| Formula | Theory | Remark | Work of separation [J/m^2] |
|---|---|---|---|
| Ga(010) on CaF2(110) (fluorite structure) | ML-r2SCAN+rVV10 | this method failed a lab check | 0.4 |
| Co(0001) bonded to N-terminated Ta2N(−12−11) | ML-r2SCAN+rVV10 | this method failed a lab check | 3.7 |
| Sr(001) bonded to TiSi(210) | ML-r2SCAN+rVV10 | this method failed a lab check | 1.4 |
| TiN(001) on YVO4(110) (zircon structure) | ML-r2SCAN+rVV10 | this method failed a lab check | 1.0 |